compound  functional  remark  refractive index at 633 nm
a-Sc<sub>0.54</sub>N<sub>0.46</sub> (density 2.717 g/cm³)  ML-r²SCAN with HSE06's shift  a learned potential made the glass; this method failed a lab check  2.597
amorphous Hf96Ge4 oxide  ML-r²SCAN with HSE06's shift  a learned potential made the glass; this method failed a lab check  2.084
a-ScCaO<sub>x</sub>N<sub>y</sub> (Sc:Ca = 73:27, O:N = 57:43)  ML-r²SCAN with HSE06's shift  a learned potential made the glass; this method failed a lab check  2.326
amorphous Ba45Si39P9Al7 oxide  ML-r²SCAN with HSE06's shift  a learned potential made the glass; this method failed a lab check  1.666
a-Te<sub>0.65</sub>Pb<sub>0.35</sub>O<sub>1.65</sub>  ML-r²SCAN with HSE06's shift  a learned potential made the glass; this method failed a lab check  2.198
a-SiBaO<sub>x</sub>N<sub>y</sub> (Si:Ba = 55:45, O:N = 78:22)  ML-r²SCAN with HSE06's shift  a learned potential made the glass; this method failed a lab check  1.774
a-Al<sub>0.74</sub>Ga<sub>0.26</sub>O<sub>1.5</sub>  ML-r²SCAN with HSE06's shift  a learned potential made the glass; this method failed a lab check  1.728
a-Zn<sub>0.93</sub>In<sub>0.07</sub>O<sub>1.04</sub>  ML-r²SCAN with HSE06's shift  a learned potential made the glass; this method failed a lab check  2.120